At the ML-r²SCAN with HSE06 band edges level, a nitrogen-on-oxygen substitution (N_O) in AlScCu₂O₄ (P312) (remark: further charges may be stable) shows an acceptor ionization energy (-/0) of 0.75 eV.
According to ML-r2SCAN, a dilute Al solute in Zr (P6/mmm) has a heat of solution with respect to the pure elemental solute of -0.75 eV.
At the ML-r²SCAN with hybrid band edges level, amorphous Ga0.8B0.2O1.5 on monolayer MoS2 (remark: a learned potential made the glass; this method failed a lab check) shows an electron barrier from MoS₂ into Ga₀.₈B₀.₂O₁.₅ of 0.55 eV.
At the ML-r2SCAN level, the Ta(Ni) alloy at 500 K shows a GB segregation free energy of -1.30 eV.